Estimates, from a fitted model

# ML-estimated shear modulus [GPa]; ML-estimated enthalpy of formation [eV/atom]; ML-estimated incompressibility [gigapascals]
Ba3SnTe4 [R3m]: 17.8 -1.54 30.9
TaMo [Im-3m]: 86 -0.20 230
Mn2AlO2: 68 -2.08 130
Nb2VGe: 78 -0.35 177
NaP14.97As0.03: 15.9 -0.10 23.7
Nd2Sr0.96Ca0.04Al2O7: 106 -3.61 168
TaAl2: 90 -0.27 152
TaNRu2O8: 71 -1.50 175
Ru0.5Fe0.5B2: 137 -0.24 260
KH0.04F0.96: 16.2 -2.90 31.5
KBeF3: 15.8 -3.42 26.8
MnZrNi2Sb2: 52 -0.55 98
Ca2InNbTe6: 15.0 -0.92 29.4
NbN0.0482C0.9158: 199 -0.73 298
TbGaGe: 46.2 -0.71 78
Al6Fe7Ge2O20: 73 -2.44 171
Cr9Te4: 31.3 -0.15 70
In4S9P6Se9: 11.6 -0.42 22.2
TaN0.8528C0.0742: 184 -1.13 332
Hf3Se4: 43.9 -1.40 81
YbZr3Ni5: 48.8 -0.46 128
Ti3TlN: 76 -0.90 156
Tb0.06Nb0.94C0.964 [Fm-3m]: 191 -0.70 283
Al6N: 52 -0.22 93
PtSnCo2As2: 62 -0.31 143
Fe2.925Sr0.0041Ca0.077Mg0.069Al1.9Si3O12: 94 -2.76 178
TbSnGe: 41.9 -0.71 71
Si0.97Ge0.03 [Fd-3m]: 62 -0.06 94
Ba2FeCoO5: 43.8 -2.25 98
Ca2Mg2Ga2Si2S11: 26.4 -1.40 52
Ni0.2Rh0.8: 125 0.02 247
Gd2BaFe2O7: 70 -2.90 149